Output of a DFT surrogate (not first-principles results).

ML-r²SCAN run on magnesium hydroxyphosphate (Mg2(PO4)(OH)) (P-1), absolute temperature 300 K finished: % of heat-carrying phonon scattering from 4ph processes = 11.8
ML-r²SCAN run on V2NiBe2Si (Cmcm) finished: imaginary part of the dielectric constant at a wavelength of 633 nm = 23.1
ML-r²SCAN shifted to the HSE06 gap run on ScTaNbO2N3 (Cmc21) finished: Abbe's number = 12.4
ML-r²SCAN run on Gd2CuBAu2O6 (P-1) finished: vibrational Helmholtz energy A_vib at 200 K = 47.4 meV per atom
ML-r²SCAN run on MgZr2Nb2Ni7Se (P3m1) finished: imaginary part of the dielectric constant due to interband transitions at 1 eV = 40.9
ML-r²SCAN run on La2MgGa3O4 (P-4m2) finished: Q_LSP (−ε′/ε″) at 633 nm = 0.08
ML-r²SCAN run on CsTlF2 (C2/m) finished: r2SCAN band gap without spin-orbit coupling = 4.01 eV
ML-r²SCAN+U run on Fe3GaO6 (Cm) finished: mean-field critical temperature = 688 K
ML-r²SCAN run on RbBiCaTe3 (P21/m) finished: r2SCAN band gap without spin-orbit coupling = 1.69 eV
ML-r²SCAN run on TaV7Li8As8 (Pm) finished: magnetization = 0.003 T
ML-r²SCAN run on YCu2GaAl (P4/nmm) finished: universal anisotropy index A^U = 0.51
ML-r²SCAN run on Ag2CdSiSe2Te2 (Fmm2) finished: maximum thickness-mode electromechanical coupling coefficient k_t² = 0.40 %
ML-HSE run on GaSi2Sb (P1) finished: estimated direct gap Eg^dir = 1.03 eV
ML-r²SCAN+rVV10 run on AgSi2GeAs4 (I-42m) finished: unscreened plasma energy (minimum over polarisation directions) = 2.26 eV
ML-GGA-PBEsol run on ZrMnY2 (P63/mmc) finished: largest atom-resolved magnetic moment = 2.66 Bohr magnetons
ML-r²SCAN+U run on Fe7Hf2Ge12 (C2/c) finished: ρ = 8.43 g/cm^3
ML-r²SCAN run on Hf10Zr3Zn5Co12 (I4/m) finished: reflectivity at 550 nm = 53.2 %
ML-r²SCAN run on SrPtSn4 (Cmcm) finished: formation energy with SOC = -0.46 eV per atom
ML-r²SCAN run on ThMg26B54 (P6/mmm) finished: elastic constant C12 = 62 GPa
ML-r²SCAN run on Sc6SbP4 (Cmcm) finished: elastic constant C66 = 68.9 GPa
ML-r²SCAN+rVV10 run on Ba3AcInS6 (P21), absolute temperature 300 K finished: lattice thermal conductivity at a grain size of 100 nm = 0.95 W/(m K)
ML-HSE06+D3 run on GeSi17C18 (Pm) finished: ρ = 3.46 g/cm^3
ML-r²SCAN+rVV10 run on Na2AgAlSb2 (Ibam) finished: cohesive energy per atom with spin-orbit coupling (SOC) = 2.81 eV per atom
ML-HSE run on K2O (Fm-3m), (110) surface, from the bulk band edges finished: CBM depth below vacuum = -0.11 eV
ML-r²SCAN run on PdPt6Sb2 (Immm) finished: CIELAB lightness L* = 80.7
ML-r²SCAN+rVV10 run on film of AgMg(110) on delafossite-type PtCoO2(01−12) (remark: this method failed a lab check) finished: contact angle = 4 deg
ML-r²SCAN run on AgMn2InS4 (I-42m) finished: elastic constant C66 = 25.3 GPa
ML-r²SCAN+rVV10, against HSE06's band edges run on Be3Rh2I12 (P622), Li substituting for Be (Li_{Be}) finished: min(ET − EV, EC − ET) for the deepest defect level = 0.85 eV
ML-r²SCAN+rVV10 and r²SCAN run on V3Cu6Te2Se8 (P2221) finished: longitudinal piezoelectric e constant maximised over direction = 0.08 C m⁻²
ML-r²SCAN run on AgMg2InS4 (I-42m) finished: integrated molar absorption coefficient of the strongest IR band = 849 km/mol
ML-r²SCAN+U run on KBaIr3O9 (P42mc) finished: elastic constant C66 = 67.6 GPa
ML-r²SCAN run on TiRh3Ga2 (P4/nmm) finished: Q_LSP (−ε′/ε″) at 633 nm = 0.00